Estimated by a model fitted to DFT

hafnium dioxide (HfO2) (space group Pca2_1), Si–Na complex (Si_Hf–Na_Hf) by ML-estimated hybrid DFT (HSE06) -> complex binding energy for Fermi level in the middle of the gap (> 0 is attractive) 0.86 eV
zinc-blende ZnSe, Te–La complex (Te_Se–La_Zn) by ML-estimated hybrid DFT (HSE06) -> complex binding energy for neutral pair from neutral constituents (> 0 is attractive) 0.06 eV
hexagonal gallium(III) nitride, Ga–Te complex (Ga_i–Te_N) by ML-predicted hybrid DFT (HSE06) -> complex binding energy for (Te_N–Ga_i) (q = +1) from Te_N (q = +1) + Ga_i (q = +1) + e⁻ (> 0 is attractive) 0.07 eV
monoclinic zirconium oxide, Li–As complex (Li_i–As_Zr) by estimated hybrid DFT (HSE06) -> complex binding energy for (As_Zr–Li_i) (q = -2) from As_Zr (q = -3) + Li_i (q = +1) (> 0 is attractive) 1.36 eV
anatase titania, Sc–Mg complex (Sc_Ti–Mg_Ti) by surrogate hybrid DFT (HSE06) -> complex binding energy for (Mg_Ti–Sc_Ti) (q = -3) from Mg_Ti (q = -2) + Sc_Ti (q = -1) (> 0 is attractive) -0.24 eV
cubic BAs (space group F-43m), Mn on B's site next to interstitial H by surrogate hybrid DFT (HSE06) -> complex binding energy for (Mn_B–H_i) (q = 0) from Mn_B (q = 0) + H_i (q = 0) (> 0 is attractive) 0.45 eV
h-boron nitride (space group P6_3/mmc), As–Ag complex (As_B–Ag_B) by ML-estimated hybrid DFT (HSE06) -> complex binding energy for (Ag_B–As_B) (q = -1) from Ag_B (q = -1) + As_B (q = 0) (> 0 is attractive) 2.02 eV
rutile SnO2 (space group P42/mnm), In on Sn's site next to interstitial Be by ML-predicted hybrid DFT (HSE06) -> complex binding energy for Fermi level at the valence band maximum (> 0 is attractive) 0.42 eV
α-quartz SiO2 (space group P3221), Hf on Si's site next to O on Si's site by ML-hybrid DFT (HSE06) -> complex binding energy for (Hf_Si–O_Si) (q = +1) from Hf_Si (q = 0) + O_Si (q = +1) (> 0 is attractive) 1.01 eV
3C-SiC (space group F-43m), Au on Si's site next to interstitial F by ML-predicted hybrid DFT (HSE06) -> complex binding energy for (Au_Si–F_i) (q = 0) from Au_Si (q = -1) + F_i (q = +1) (> 0 is attractive) 1.32 eV
tetragonal strontium titanium oxide (space group I4/mcm), Hf–B complex (Hf_Ti–B_Sr) by ML-predicted hybrid DFT (HSE06) -> complex binding energy for Fermi level in the middle of the gap (> 0 is attractive) 0.13 eV
ordered Hf0.5Zr0.5O2 (space group Pc), Si–P complex (Si_Hf–P_Zr), atomically ordered alloy by ML-predicted hybrid DFT (HSE06) -> complex binding energy for Fermi level in the middle of the gap (> 0 is attractive) 0.91 eV